# Approximate values from a learned model

[ML-r2SCAN+rVV10] F-43m NbRuSb(100) on C2/m AlNbO4(001) (remark: this method failed a lab check): interfacial work of separation = 1.02 J m-2
[ML-r2SCAN+rVV10] TaSi₂(101̄0) [P6₄22] on InP(110) [F4̄3m] (remark: this method failed a lab check): interfacial work of separation = 1.80 J m-2
[ML-r2SCAN+rVV10] InSe(0001) [P6₃/mmc] on Si(110) [Fd3̄m], fit 2 (remark: this method failed a lab check): interfacial work of separation = 0.51 J m-2
[ML-r2SCAN+rVV10] P4/mmm FePt(001) on Pna21 MgGeN2(010) (remark: this method failed a lab check): interfacial work of separation = 2.74 J m-2
[ML-r2SCAN+rVV10] MgO₂H₂(0001) [P3̄m1] on Ti₃SiC₂(0001) [P6₃/mmc] (remark: this method failed a lab check): interfacial work of separation = 1.39 J m-2
[ML-r2SCAN+rVV10] MgO(100) [Fm3̄m] on LaAlO₃(110) [Pm3̄m], fit 2 (remark: this method failed a lab check): interfacial work of separation = 0.70 J m-2
[ML-r2SCAN+rVV10] Pmn21 Cu2ZnSiS4(010) on P63/mmc TlInS2(0001) (remark: this method failed a lab check): interfacial work of separation = 0.22 J m-2
[ML-r2SCAN+rVV10] GaSe(0001) [P6₃/mmc] on TiO₂(100) [P4₂/mnm] (remark: this method failed a lab check): interfacial work of separation = 0.20 J m-2
[ML-r2SCAN+rVV10] PbSe(110) [Fm3̄m] on Ge(100) [Fd3̄m] (remark: this method failed a lab check): interfacial work of separation = 1.02 J m-2
[ML-r2SCAN+rVV10] R-3m LiPb(01-12) on P63/mmc WSe2(0001) (remark: this method failed a lab check): interfacial work of separation = 0.35 J m-2
[ML-r2SCAN+rVV10] MgWO₄(110) [P2/c] on Cs₂SnCl₆(110) [Fm3̄m], fit 2 (remark: this method failed a lab check): interfacial work of separation = 0.28 J m-2
[ML-r2SCAN+rVV10] Cu(110) [Fm3̄m] on LaP(100) [Fm3̄m] (remark: this method failed a lab check): interfacial work of separation = 1.96 J m-2